amorphous Hf28.3Al10.5O39.2N22
functional: ML-r2SCAN
remark: a learned potential made the glass
static k value: 19.9

Au3MnO4 in C2/c
functional: ML-r2SCAN+U
predicted energy gap: 0.05 eV

monolayer h-BN on Cu3Au(111)
functional: ML-r2SCAN+rVV10
unrelaxed work of separation W_sep: 0.41 J/m2

Na4TeO5 in Cmme
functional: ML-HSE06
predicted energy gap: 3.87 eV

Tm11Te14 in Cm
functional: ML-r2SCAN, from the Fermi surface
mean free-carrier plasma frequency ω_pl: 2.35 eV

ordered Hg0.125Zn1.875NbN3 in P1
functional: ML-r2SCANh
predicted energy gap: 3.09 eV

amorphous Zr42Al41Hf17 oxide
functional: ML-r2SCAN+rVV10
remark: a learned potential made the glass
E_form: -3.51 eV per atom

Tl3TaSe4 in P31m, Li interstitial
functional: ML-r2SCAN+rVV10 with HSE06 band edges
remark: further charges may be stable
(+/0) thermodynamic transition level above the valence band edge: 2.11 eV